{"formula": "Y6Ho3GaSi3Rh8", "sg": "R-3m", "xc": "ML-r2SCAN meta-GGA", "bulk modulus [GPa]": 114}
{"formula": "Cu3GeTa3O11", "sg": "R-3c", "xc": "ML-r²SCAN+U", "mean electron effective mass [m_e]": 0.94}
{"formula": "Ta7V6FeRu22", "sg": "Fm-3m", "xc": "ML-PBEsol + spin-orbit coupling", "phonon-limited resistivity at 300 K [μΩ cm]": 44.9}
{"formula": "1L-MoSSe (Se side down)/MoSi2(110) interface", "xc": "ML-r²SCAN+rVV10", "unrelaxed work of separation [J/m²]": 0.77}
{"formula": "ordered Sn0.75Ge0.25Se", "sg": "No. 6", "case": "Pt on the Se site", "xc": "ML-DD-RSH-CAM", "remark": "further charges may be stable", "transition level above valence band (+1/0) [eV]": 0.13}
{"formula": "intermetallic Sc5Ru(201) surface", "sg": "No. 12", "xc": "ML-r²SCAN+rVV10", "work function [eV]": 3.25}
{"formula": "Cmcm SnSe(010) on R-3 ZnPtF6(01-12)", "xc": "ML-r²SCAN+rVV10", "remark": "this method failed a lab check", "work of separation [J/m²]": 0.51}
{"formula": "S dissolved in Ti at 400 K", "xc": "ML-r2SCAN meta-GGA", "free energy of segregation to grain boundaries [eV]": -0.52}
{"formula": "Sb(01-15)/InGaP2(001) [zincblende (100)] contact", "xc": "ML-r²SCAN+rVV10 with HSE06 band edges", "remark": "this method failed a lab check", "electron barrier [eV]": 1.20}
{"formula": "ZrTeSe2", "sg": "P21/c", "xc": "ML-r²SCAN+rVV10", "estimated band gap [eV]": 0.33}
{"formula": "PtZr electrode on SiO2", "xc": "ML-r2SCAN meta-GGA", "remark": "a learned potential made the glass", "unrelaxed work of separation [J/m²]": 1.99}
{"formula": "BaCaGeSeS4", "sg": "Pnma", "case": "Li on Ge's site", "xc": "ML-HSE06 hybrid DFT", "remark": "further charges may be stable", "transition level above valence band (0/-1) [eV]": 0.82}
{"formula": "SrCu4Pb2Au2O6", "sg": "No. 2", "case": "Pb interstitial", "xc": "ML-HSE06 hybrid DFT", "remark": "further charges may be stable", "transition level above valence band (+1/0) [eV]": 1.44}
{"formula": "InAl2P3 (indium aluminum phosphide)", "sg": "No. 44", "xc": "ML-r²SCAN and r²SCAN+rVV10", "static dielectric constant": 10.4}
{"formula": "bilayer AgC2S2O6F6", "xc": "ML-r²SCAN+rVV10", "remark": "this method failed a lab check", "work of separation [J/m²]": 0.157}
{"formula": "BaGaAlS4", "sg": "P4/nbm", "case": "(001) surface, from the bulk band edges", "xc": "ML-r²SCAN+rVV10", "ionization energy [eV]": 4.36}
{"formula": "Ba21B2As8P8", "sg": "Pnma", "xc": "ML-r2SCAN meta-GGA", "bulk modulus [GPa]": 33.0}
{"formula": "melt-quenched amorphous W–Te–Se (16 at.% W, 76 at.% Te and 8 at.% Se)", "xc": "ML-r²SCAN+rVV10", "remark": "a learned potential made the glass", "Young's modulus [GPa]": 22.2}
{"formula": "intermetallic Pd7InBi2", "sg": "No. 139", "xc": "ML-r2SCAN meta-GGA", "shear modulus [GPa]": 35.2}
{"formula": "calcium metasilicate (CaSiO3)", "sg": "No. 62", "case": "(001) surface, from the bulk band edges", "xc": "ML-r2SCAN meta-GGA", "ionization energy [eV]": 6.69}
{"formula": "Fm-3m LiF(100) on Cmcm NiB(010)", "xc": "ML-r²SCAN+rVV10", "remark": "this method failed a lab check", "work of separation [J/m²]": 0.50}
{"formula": "HoHg(100)/SnO2(100) contact", "xc": "ML-r²SCAN+rVV10 with HSE06 band edges", "remark": "this method failed a lab check; 4f levels left out", "electron barrier [eV]": -0.75}
{"formula": "intermetallic Y2RuAgGa", "sg": "No. 11", "xc": "ML-r2SCAN meta-GGA", "plasma frequency [eV]": 2.94}
{"formula": "Co3Ni", "sg": "Imm2", "case": "(100) surface", "xc": "an ML model of the study of adsorption in HSE06 (starting from r²SCAN's structures)", "adsorption energy of S by HSE06 [eV]": -2.11}